Machine-learning estimates, not calculations

1. Al$_3$Sc(111)/C49-type HfSi$_2$(111) interface: ML-r2SCAN+rVV10 (remark: this method has passed no lab check, and failed one on pairs that react) separation work 2.3 J m-2
2. NbIr$_3$(100) (Pm-3m)/LiC(101) (Immm): ML-r2SCAN+rVV10 (remark: this method failed a lab check: work of separation) ideal work of separation (W$_{sep}$) 2.3 J m-2
3. Pd$_7$Se$_2$(001) (P2$_1$/c)/FePt(001) (P4/mmm): ML-r2SCAN+rVV10 ideal work of separation (W$_{sep}$) 3.7 J m-2
4. P63/mmc Ta2GaC(0001) on P63/mmc Pt2B(0001): ML-r2SCAN+rVV10 ideal work of separation (W$_{sep}$) 5.3 J m-2
5. Ti$_2$N(210) (P4$_2$/mnm)/Gd$_2$BiO$_2$(103) (I4/mmm): ML-r2SCAN+rVV10 ideal work of separation (W$_{sep}$) 2.8 J m-2
6. Fm-3m ScSe(100) on P63/mcm Hf5Si3(10-10): ML-r2SCAN+rVV10 ideal work of separation (W$_{sep}$) 1.9 J m-2
7. NiGe(101) (Pnma)/CaBr$_2$(110) (Pnnm): ML-r2SCAN+rVV10 (remark: this method failed a lab check: work of separation) ideal work of separation (W$_{sep}$) 0.4 J m-2
8. Pb(001)/orthorhombic perovskite-type YAlO$_3$(100) interface: ML-r2SCAN+rVV10 (remark: this method failed a lab check: a work of adhesion's change between two substrates) separation work 0.6 J m-2
9. Pna21 ZnGeN2(010) on R-3c Ga2O3(01-12): ML-r2SCAN+rVV10 ideal work of separation (W$_{sep}$) 3.1 J m-2
10. Ni$_3$P(101) (I-4)/Na$_3$P(0001) (P6$_3$/mmc): ML-r2SCAN+rVV10 (remark: this method failed a lab check: work of separation) ideal work of separation (W$_{sep}$) 1.4 J m-2
11. YB$_4$(001) (P4/mbm)/BaGeF$_6$(10-10) (R-3m): ML-r2SCAN+rVV10 (remark: this method failed a lab check: work of separation) ideal work of separation (W$_{sep}$) 1.9 J m-2
12. HfB$_{12}$(111) (Fm-3m)/Ge(111) (Fd-3m): ML-r2SCAN+rVV10 (remark: this method failed a lab check: work of separation) ideal work of separation (W$_{sep}$) 2.3 J m-2
13. Pm-3m ScRh3(100) on Cc Ga2Se3(010): ML-r2SCAN+rVV10 (remark: this method failed a lab check: work of separation) ideal work of separation (W$_{sep}$) 2.5 J m-2
14. Ca$_4$P$_2$O(110) (I4/mmm)/RbHoS$_2$(10-14) (R-3m): ML-r2SCAN+rVV10 ideal work of separation (W$_{sep}$) 0.7 J m-2
15. ZrSi$_2$(001) (Cmcm)/CaCN$_2$(01-12) (R-3m): ML-r2SCAN+rVV10 (remark: this method failed a lab check: work of separation) ideal work of separation (W$_{sep}$) 0.9 J m-2
16. Pd$_2$B(101) (Pnnm)/Zr(10-10) (P6$_3$/mmc): ML-r2SCAN+rVV10 ideal work of separation (W$_{sep}$) 4.4 J m-2
17. P42/nmc HfO2(001) on Pnnm CaBr2(100): ML-r2SCAN+rVV10 ideal work of separation (W$_{sep}$) 0.9 J m-2
18. Au(100) (Fm-3m)/Ti$_5$Si$_3$(10-10) (P6$_3$/mcm): ML-r2SCAN+rVV10 ideal work of separation (W$_{sep}$) 3.8 J m-2
19. NdPt$_2$(100) (Fd-3m)/Ir(110) (Fm-3m): ML-r2SCAN+rVV10 ideal work of separation (W$_{sep}$) 4.5 J m-2
20. Ti$_3$InN(100) (Pm-3m)/YB$_6$(111) (Pm-3m): ML-r2SCAN+rVV10 ideal work of separation (W$_{sep}$) 2.6 J m-2
21. Sr(111)/rock salt-type LiF(001) interface: ML-r2SCAN+rVV10 (remark: this method failed a lab check: a work of adhesion's change between two substrates) separation work 0.2 J m-2
22. ZrIr$_3$(110) (Pm-3m)/MoN(11-20) (P6$_3$mc): ML-r2SCAN+rVV10 ideal work of separation (W$_{sep}$) 4.6 J m-2
23. Na(110) on YPO4(100) (zircon structure): ML-r2SCAN+rVV10 (remark: this method failed a lab check: a work of adhesion's change between two substrates) separation work 0.7 J m-2
24. RuB$_2$(001) (Pmmn)/CrN(100) (Fm-3m): ML-r2SCAN+rVV10 (remark: this method failed a lab check: work of separation) ideal work of separation (W$_{sep}$) 3.3 J m-2